Crystal	Space group	Method	Refractive index at 589 nm (along c)
Sb4Se5Te	P2_1/c, No. 14	ML-r2SCAN+rVV10 shifted to the HSE06 gap	5.33
H8NaRb3Zn2	P-3m1, No. 164	ML-r2SCAN shifted to the HSE06 gap	1.74
CCr2F12Sr2	C2/m, No. 12	ML-r2SCAN shifted to the HSE06 gap	1.54
Ba2NNbO3	Immm, No. 71	ML-r2SCAN shifted to the HSE06 gap	2.46
AtBeK3Se2	R-3, No. 148	ML-r2SCAN+rVV10 shifted to the HSE06 gap	1.99
Fr3H5Mg	I4/mcm, No. 140	ML-r2SCAN shifted to the HSE06 gap	1.84
ClF3Rb2	Immm, No. 71	ML-r2SCAN+rVV10 shifted to the HSE06 gap	1.67
Al3Cl12Sc	P3_112, No. 151	ML-r2SCAN+rVV10 shifted to the HSE06 gap	1.68
Br6K2SnZn	R3, No. 146	ML-r2SCAN+rVV10 shifted to the HSE06 gap	2.06
Cu3F2H6NiO6	P-3m1, No. 164	ML-r2SCAN+rVV10 shifted to the HSE06 gap	1.74
MnVF5	Immm	ML-r2SCAN+U shifted to the HSE06 gap	1.52
As2CsK3Na2	P3m1, No. 156	ML-r2SCAN+rVV10 shifted to the HSE06 gap	3.21